Predictions of a model fitted to DFT for possibly hypothetical materials:

We ran ML-r2SCAN with HSE06 band edges on S on Al's site in Sb2GaAlS4 (I-4) (remark: further charges may be stable) and found that its transition level above valence band (0/-1) is 0.46 eV.
When a substitutional lithium impurity at the magnesium site (Li_Mg) in magnesium silicon phosphide (MgSiP₂) (Pna2₁, no. 33) is calculated with ML-HSE06 (remark: further charges may be stable), the transition level above valence band (0/-1) is 0.24 eV.
We ran ML-HSE06 on a substitutional nitrogen impurity at the sulfur site (N_S) in SSeSi (P2₁/c, no. 14) (remark: further charges may be stable) and found that its transition level above valence band (0/-1) is 0.98 eV.
We ran ML-HSE06 on a substitutional scandium impurity at the beryllium site (Sc_Be) in ordered BeTe₀.₆Se₀.₄ (I4̄m2, no. 119) (remark: further charges may be stable) and found that its transition level above valence band (0/-1) is 2.55 eV.
When Te on N's site in Ba4MgSi2N6 (Fddd) is calculated with ML-HSE06 (remark: further charges may be stable), the transition level above valence band (0/-1) is 2.37 eV.
We ran ML-r2SCAN+rVV10 with HSE06 band edges on a substitutional tin impurity at the arsenic site (Sn_As) in arsenic telluride (As₂Te₃) (C2/m, no. 12) (remark: further charges may be stable) and found that its transition level above valence band (0/-1) is 0.37 eV.
When a substitutional vanadium impurity at the platinum site in BeIn₂Pt₄S₈ (P1̄, no. 2) is calculated with ML-DD-RSH-CAM (remark: further charges may be stable), the transition level above valence band (0/-1) is 1.65 eV.
When a vacant selenium site (Va_Se) in Cl₃NbSe (P2/c, no. 13) is calculated with ML-DD-RSH-CAM (remark: further charges may be stable), the transition level above valence band (0/-1) is 2.13 eV.
We ran ML-HSE06 on a substitutional nitrogen impurity at the selenium site (N_Se) in zinc selenide (ZnSe) (F4̄3m, no. 216) (remark: further charges may be stable) and found that its transition level above valence band (0/-1) is 0.08 eV.
When a substitutional palladium impurity at the calcium site (Pd_Ca) in Ca₅N₆Si₂ (C2/m, no. 12) is calculated with ML-HSE06 (remark: further charges may be stable), the transition level above valence band (0/-1) is 1.39 eV.
We ran ML-r2SCAN with HSE06 band edges on a substitutional sodium impurity at the magnesium site (Na_Mg) in magnesium indium sulfide (MgIn₂S₄) (Fd3̄m, no. 227) (remark: further charges may be stable) and found that its transition level above valence band (0/-1) is 0.59 eV.
We ran ML-HSE06 on a substitutional lithium impurity at the strontium site (Li_Sr) in Bi₂O₅Sr₂ (P2₁/m, no. 11) (remark: further charges may be stable) and found that its transition level above valence band (0/-1) is 0.84 eV.
We ran ML-HSE06 on Pd on Sn's site in RbSn2(PO4)3 (R-3) (remark: further charges may be stable) and found that its transition level above valence band (0/-1) is 2.18 eV.
We ran ML-HSE06 on a substitutional titanium impurity at the aluminum site (Ti_Al) in Al₂BiSb (I4̄2d, no. 122) (remark: further charges may be stable) and found that its transition level above valence band (0/-1) is 0.75 eV.
We ran ML-r2SCAN+rVV10 with HSE06 band edges on Mg vacancy in MgS (P3221) (remark: further charges may be stable) and found that its transition level above valence band (0/-1) is 1.50 eV.
When a substitutional magnesium impurity at the gallium site (Mg_Ga) in gallium arsenide (GaAs) (P6₃mc, no. 186) is calculated with ML-DD-RSH-CAM (remark: further charges may be stable), the transition level above valence band (0/-1) is 0.02 eV.
When interstitial phosphorus (Pᵢ) in BaLiP (P6₃/mmc, no. 194) is calculated with ML-DD-RSH-CAM (remark: further charges may be stable), the transition level above valence band (0/-1) is 0.93 eV.
We ran ML-r2SCAN on Fe on Ga's site in GaN (F-43m) (remark: further charges may be stable) and found that its transition level above valence band (0/-1) is 2.94 eV.
We ran ML-r2SCAN+rVV10 with HSE06 band edges on a substitutional niobium impurity at the europium site (Nb_Eu) in B₂EuS₄ (P2₁/c, no. 14) (remark: further charges may be stable) and found that its transition level above valence band (0/-1) is 2.32 eV.
We ran ML-HSE06 on a substitutional arsenic impurity at the selenium site (As_Se) in ordered Cd₀.₁₂₅Zn₀.₈₇₅Se (F4̄3m, no. 216) (remark: further charges may be stable) and found that its transition level above valence band (0/-1) is 0.60 eV.
When a substitutional magnesium impurity at the gallium site (Mg_Ga) in ordered In₀.₇₅Ga₀.₂₅P (P4̄3m, no. 215) is calculated with ML-HSE06 (remark: further charges may be stable), the transition level above valence band (0/-1) is 0.05 eV.
When a substitutional nitrogen impurity at the oxygen site (N_O) in orthorhombic zirconium tungsten phosphate is calculated with ML-HSE06 (remark: further charges may be stable), the transition level above valence band (0/-1) is 1.97 eV.
When a substitutional aluminum impurity at the hafnium site (Al_Hf) in Cs₂HfO₁₂W₃ (R3̄m, no. 166) is calculated with ML-DD-RSH-CAM (remark: further charges may be stable), the transition level above valence band (0/-1) is 1.87 eV.
When N on O's site in Ag2MgGeO4 (I-4) is calculated with ML-HSE06 (remark: further charges may be stable), the transition level above valence band (0/-1) is 1.73 eV.